# A fitted model's guesses for possibly hypothetical materials

La2Mg2Ti2CuSi10 [P-3m1, No. 164] | ML-DFT (r2SCAN) | plasma frequency: 2.83 eV
W3CoB4 [Pm, No. 6] | ML-DFT (r2SCAN) | plasma frequency: 3.74 eV
La3RuN [Pnma, No. 62] | ML-DFT (r2SCAN) | plasma frequency: 2.17 eV
ScAu5Pd2 [Immm, No. 71] | ML-DFT (r2SCAN) | plasma frequency: 4.63 eV
Zr2As [I4/mmm, No. 139] | ML-DFT (r2SCAN) | plasma frequency: 3.86 eV
DyCuAgHf2 [I4mm] | ML-DFT (r2SCAN) | plasma energy in r2SCAN: 3.46 eV
CuGaSe4 [P2/m, No. 10] | ML-DFT (r2SCAN) | plasma frequency: 2.52 eV
LaAg2Ta4 [Cmmm, No. 65] | ML-DFT (r2SCAN) | plasma frequency: 4.08 eV
Ta8Ti3AsC8 [P4mm, No. 99] | ML-DFT (r2SCAN) | plasma energy in r2SCAN: 3.75 eV
Sr2Pd6ZnSb [C2/m, No. 12] | ML-DFT (r2SCAN) | plasma frequency: 3.15 eV
CaMg3Zn3 [P63/m] | ML-DFT (r2SCAN) | plasma frequency: 4.55 eV
MnRuSe2 [Pmn21, No. 31] | ML-DFT (r2SCAN) | plasma frequency: 1.57 eV
Y2TiMo4Ge3 [P-4m2, No. 115] | ML-DFT (r2SCAN) | plasma frequency: 3.00 eV
Mg2ZnY3 [R-3m] | ML-DFT (r2SCAN) | plasma frequency: 3.10 eV
SrSc3Mn6Zn18Te20 [Immm] | ML-DFT (r2SCAN) | plasma frequency: 1.25 eV
Mg3Au2Ge2 [Cmmm] | ML-DFT (r2SCAN) | plasma frequency: 6.56 eV